Output of a DFT surrogate for materials that may not exist:

| Compound | Theory | Remark | Conduction-band offset (Hg₀.₂₅Zn₀.₇₅Se minus AlAs₀.₅Sb₀.₅) [eV] |
|---|---|---|---|
| interface of AlAs₁₋ₓSbₓ (x = 0.5) with HgₓZn₁₋ₓSe (x = 0.25) grown on InP(110) | ML-HSE06+SOC | this method failed a lab check | -0.9 |